Machine-learning estimates, not calculations

{"compound": "tetragonal Sn(100) covered by monoclinic Ni3Sn4(001)", "method": "estimated r2SCAN+rVV10", "work of separation [J/m²]": 1.4}
{"compound": "Pm-3m ZrIr3(100) on I4/m Hf5Te4(110)", "method": "estimated r2SCAN+rVV10", "work of separation [J/m²]": 2.8}
{"compound": "I4/mcm Cr5B3(112) on P63/mmc BaAgP(0001)", "method": "estimated r2SCAN+rVV10", "remark": "this method failed a lab check: work of separation", "work of separation [J/m²]": 1.5}
{"compound": "rhombohedral Bi2Te3(0001) covered by orthorhombic Nb5B6(010)", "method": "estimated r2SCAN+rVV10", "remark": "this method failed a lab check: work of separation", "work of separation [J/m²]": 2.3}
{"compound": "spinel ZnCr2O4(111) covered by cubic SrTl(111)", "method": "estimated r2SCAN+rVV10", "remark": "this method failed a lab check: work of separation", "work of separation [J/m²]": 2.4}
{"compound": "P63/mmc Ta2GaC(0001) on Pm-3m CsHgF3(100)", "method": "estimated r2SCAN+rVV10", "remark": "this method failed a lab check: work of separation", "work of separation [J/m²]": 4.2}
{"compound": "tetragonal BiOF(001) covered by tetragonal ZrO2(001)", "method": "estimated r2SCAN+rVV10", "work of separation [J/m²]": 1.3}
{"compound": "rhombohedral MoS2(0001) covered by X1-La2SiO5(010)", "method": "estimated r2SCAN+rVV10", "work of separation [J/m²]": 0.4}